Crystal  Symmetry  Case  Method  Remark  Result
rhombohedral Rb3H6TeO6F3 (10-11)  R-3c  from the bulk band edges  ML-hybrid DFT (HSE06)  -  ionization potential 7.34 eV
NaSr3SbO6  R-3c  -  ML-hybrid DFT (HSE06)  -  ε_∞ 3.29
interface of In0.3125Al0.1875Ga0.5P with Al0.75Ga0.25P0.6875Sb0.3125, coherently strained to (001)-oriented GaAs  -  -  ML-HSE06 + SOC  this method failed a lab check  conduction band lineup (Al0.75Ga0.25P0.6875Sb0.3125 measured from In0.3125Al0.1875Ga0.5P) -0.16 eV
a-Se54Te24B22  -  -  ML-DFT (r2SCAN)  a learned potential made the glass  dielectric constant κ (static) 12.0